Calculated results with some random noise added

approximate HSE run on 4H-silicon carbide in P63mc, Al_Si-Be_Si associate finished: E_bind (energy released on pairing) for (Al_Si-Be_Si)[-] formed from Al_Si[-] + Be_Si[0] = -0.22 eV
approximate HSE run on monoclinic hafnia in P21/c, Ca_Hf-Sr_Hf associate (remark: the host may rearrange around Ca_Hf–Sr_Hf(-1); the host may rearrange around Ca_Hf–Sr_Hf(-2)) finished: charge-state transition level (-/2-) referenced to the VBM = 0.95 eV
approximate HSE run on α-aluminum oxide, La_Al-Zr_Al associate finished: charge-state transition level (3+/2+) referenced to the VBM = 0.1 eV